Machine-learning estimates, not calculations

{"formula": "P4/mmm MnIr(112) on Cmcm VB(111)", "xc": "ML-estimated r²SCAN+rVV10", "work of separation per unit area [J m-2]": 4.52}
{"formula": "P-4m2 AlInAs2(100) [zincblende (110)] on F-43m GaSb(100)", "xc": "ML-estimated r²SCAN+rVV10", "work of separation per unit area [J m-2]": 1.06}
{"formula": "AlInP2 (100) [P-4m2] [zincblende (110)] on top of Mg2Si (110) [Fm-3m]", "xc": "ML-estimated r²SCAN+rVV10", "work of separation per unit area [J m-2]": 1.13}
{"formula": "PtSi (011) [Pnma] on top of Al (110) [Fm-3m]", "xc": "ML-estimated r²SCAN+rVV10", "work of separation per unit area [J m-2]": 2.14}
{"formula": "BaAg5 (10-10) [P6/mmm] on top of TaNi2 (112) [I4/mmm]", "xc": "ML-estimated r²SCAN+rVV10", "work of separation per unit area [J m-2]": 2.64}
{"formula": "Mg (10-11) [P63/mmc] on top of CdAs2 (110) [I4122]", "xc": "ML-estimated r²SCAN+rVV10", "remark": "this method failed a lab check: work of separation", "work of separation per unit area [J m-2]": 1.08}
{"formula": "BaMoO3 (110) [Pm-3m] on top of CsCuO (110) [Cmcm]", "xc": "ML-estimated r²SCAN+rVV10", "remark": "this method failed a lab check: work of separation", "work of separation per unit area [J m-2]": 0.39}
{"formula": "Im-3m Mo(110) on I4/mcm Hf2Ge(211)", "xc": "ML-estimated r²SCAN+rVV10", "work of separation per unit area [J m-2]": 4.59}
{"formula": "Ru (0001) [P63/mmc] on top of As (0001) [R-3m]", "xc": "ML-estimated r²SCAN+rVV10", "work of separation per unit area [J m-2]": 2.27}
{"formula": "Cmcm ZrSi2(001) on Fm-3m LaS(100)", "xc": "ML-estimated r²SCAN+rVV10", "work of separation per unit area [J m-2]": 1.43}
{"formula": "AgAlTe2 (110) [I-42d] on top of SnS (100) [Pnma]", "xc": "ML-estimated r²SCAN+rVV10", "work of separation per unit area [J m-2]": 0.24}
{"formula": "Au (100) [Fm-3m] on top of Ni2Si (101) [Pnma]", "xc": "ML-estimated r²SCAN+rVV10", "work of separation per unit area [J m-2]": 2.87}
{"formula": "ZrGe (110) [Pnma] on top of RbNdS2 (10-11) [R-3m]", "xc": "ML-estimated r²SCAN+rVV10", "remark": "this method failed a lab check: work of separation", "work of separation per unit area [J m-2]": 0.74}
{"formula": "Cu (111) [Fm-3m] on top of Ba3SnO (111) [Pm-3m]", "xc": "ML-estimated r²SCAN+rVV10", "work of separation per unit area [J m-2]": 1.93}
{"formula": "Sr (111) in contact with KTaO3 (110)", "xc": "ML-estimated r²SCAN+rVV10", "remark": "this method failed a lab check: a work of adhesion's change between two substrates", "interface separation energy [J m-2]": 1.15}
{"formula": "R-3m CdCl2(0001) on C2/c MgGeO3(11-1)", "xc": "ML-estimated r²SCAN+rVV10", "work of separation per unit area [J m-2]": 0.33}
{"formula": "NaLuS2 (0001) [R-3m] on top of ZrS2 (0001) [P-3m1]", "xc": "ML-estimated r²SCAN+rVV10", "work of separation per unit area [J m-2]": 0.57}
{"formula": "Co2Si (100) [Pnma] on top of Ta2Ni (211) [I4/mcm]", "xc": "ML-estimated r²SCAN+rVV10", "work of separation per unit area [J m-2]": 5.91}
{"formula": "NiAl (110) [Pm-3m] on top of NdGa2 (0001) [P6/mmm]", "xc": "ML-estimated r²SCAN+rVV10", "work of separation per unit area [J m-2]": 2.69}
{"formula": "Ir (111) [Fm-3m] on top of YSe (100) [Fm-3m]", "xc": "ML-estimated r²SCAN+rVV10", "work of separation per unit area [J m-2]": 3}
{"formula": "YB4 (001) [P4/mbm] on top of BaBr2 (100) [Pnma]", "xc": "ML-estimated r²SCAN+rVV10", "remark": "this method failed a lab check: work of separation", "work of separation per unit area [J m-2]": 0.78}
{"formula": "LaBi (100) [Fm-3m] on top of NbAu2 (10-10) [P6/mmm]", "xc": "ML-estimated r²SCAN+rVV10", "work of separation per unit area [J m-2]": 2.45}
{"formula": "Nb3Ge (100) [Pm-3n] on top of ZrMo2 (100) [Fd-3m]", "xc": "ML-estimated r²SCAN+rVV10", "work of separation per unit area [J m-2]": 5.57}
{"formula": "AgGaS2 (101) [I-42d] on top of MgO2H2 (0001) [P-3m1]", "xc": "ML-estimated r²SCAN+rVV10", "work of separation per unit area [J m-2]": 0.27}